Machine-learning estimates, not calculations

Crystal & Theory & Remark & Work of separation W$_{sep}$ [J/m2] \\
\hline
SrAg$_{5}$(0001)/VB(010) & surrogate r²SCAN+rVV10 & - & 2.8 \\
YTaO$_{4}$(001)/PbSb$_{2}$O$_{6}$(10-12) & surrogate r²SCAN+rVV10 & - & 1.5 \\
Cu$_{3}$Al(100)/SrAu$_{2}$O$_{4}$(110) & surrogate r²SCAN+rVV10 & this method failed a lab check: work of separation & 3.6 \\
rhombohedral InSe(0001)/InP(110) & surrogate r²SCAN+rVV10 & - & 0.2 \\
MoC(11-20)/Sr$_{2}$Si(001) & surrogate r²SCAN+rVV10 & this method failed a lab check: work of separation & 2 \\
NbRh$_{3}$(100)/Ge(110) & surrogate r²SCAN+rVV10 & this method failed a lab check: work of separation & 3.9 \\
TiTe$_{2}$(0001)/YF$_{3}$(101) & surrogate r²SCAN+rVV10 & this method failed a lab check: work of separation & 0.2 \\
Sb$_{2}$Te(0001)/Mo$_{3}$B$_{2}$(100) & surrogate r²SCAN+rVV10 & - & 2.4 \\
Zr(0001)/LuMg(100) & surrogate r²SCAN+rVV10 & - & 2.7 \\
CoGe$_{2}$(111)/CaMg$_{2}$Sb$_{2}$(0001) & surrogate r²SCAN+rVV10 & this method failed a lab check: work of separation & 1 \\
I4/mcm CuAl2(110) on Pa-3 PdAs2(111) & surrogate r²SCAN+rVV10 & - & 2.5 \\
Re(0001) on top of RuB$_{2}$(210) (ruthenium diboride structure) & surrogate r²SCAN+rVV10 & this method has passed no lab check, and failed one on pairs that react & 4.4 \\
P63/m Si3N4(10-10) on Pnnm FeAs2(010) & surrogate r²SCAN+rVV10 & - & 1.2 \\
CaMg$_{2}$N$_{2}$(0001)/HgI$_{2}$(001) & surrogate r²SCAN+rVV10 & - & 0.5 \\
TmTl(110)/Ti$_{6}$O(0001) & surrogate r²SCAN+rVV10 & - & 3 \\
ThNi$_{2}$(10-11)/Mg$_{2}$Sn(110) & surrogate r²SCAN+rVV10 & this method failed a lab check: work of separation & 1.8 \\
NbC(100)/HfH$_{2}$(112) & surrogate r²SCAN+rVV10 & - & 2.9 \\
HgPo(100)/Bi$_{2}$OS$_{2}$(001) & surrogate r²SCAN+rVV10 & this method failed a lab check: work of separation & 0.4 \\
NiS(02-21)/V$_{3}$Sb(100) & surrogate r²SCAN+rVV10 & - & 3.4 \\
YbHg(110)/Zr$_{2}$Ni(211) & surrogate r²SCAN+rVV10 & - & 2.4 \\
Ag(111) on top of Si$_{3}$N$_{4}$(10−10) (α-silicon nitride structure) & surrogate r²SCAN+rVV10 & this method failed its lab check & 1.3 \\
TiAl$_{3}$(001)/cubic ZnS(111)A & surrogate r²SCAN+rVV10 & this method failed a lab check: work of separation & 1.4 \\
C2/m Pt3Si(11-1) on I-42d CuInS2(103) & surrogate r²SCAN+rVV10 & this method failed a lab check: work of separation & 1.7 \\
Ru(10-10)/LiPd(10-11) & surrogate r²SCAN+rVV10 & - & 3.3 \\